tetragonal VNi3(101) grown on tetragonal FePt(101) by ML-r²SCAN+rVV10 => shortest interatomic distance across the interface 2.40 Å
tetragonal Li2CN2(101) grown on cubic Bi12GeO20(100), lattice match 2 by ML-r²SCAN+rVV10 => shortest interatomic distance across the interface 1.88 Å
cubic NaCl(110) grown on tetragonal Pb2ZrTiO6(110) [perovskite (100)] by ML-r²SCAN+rVV10 => shortest interatomic distance across the interface 2.37 Å
cubic Cu(100) grown on rhombohedral ZnSnO3(11-20) by ML-r²SCAN+rVV10 => shortest interatomic distance across the interface 1.94 Å
rhombohedral Pt2Te3(0001) grown on tetragonal ZnF2(110) by ML-r²SCAN+rVV10 => shortest interatomic distance across the interface 2.94 Å
cubic GaSb(110) grown on cubic SrF2(110), lattice match 2 by ML-r²SCAN+rVV10 => shortest interatomic distance across the interface 1.96 Å
orthorhombic AuSn4(010) grown on cubic ErNiSb(110) by ML-r²SCAN+rVV10 => shortest interatomic distance across the interface 2.57 Å
monoclinic ScTaO4(110) grown on cubic NaBr(100) by ML-r²SCAN+rVV10 => shortest interatomic distance across the interface 2.33 Å
hexagonal C(0001) grown on trigonal Nd2O3(0001) by ML-r²SCAN+rVV10 => shortest interatomic distance across the interface 3.16 Å
rhombohedral RbErS2(10-14) grown on cubic NiO(100) by ML-r²SCAN+rVV10 => shortest interatomic distance across the interface 2.33 Å
orthorhombic HfSi(210) grown on cubic Ar(100) by ML-r²SCAN+rVV10 => shortest interatomic distance across the interface 3.50 Å
cubic TlBr(110) grown on hexagonal TlInS2(0001) by ML-r²SCAN+rVV10 => shortest interatomic distance across the interface 3.33 Å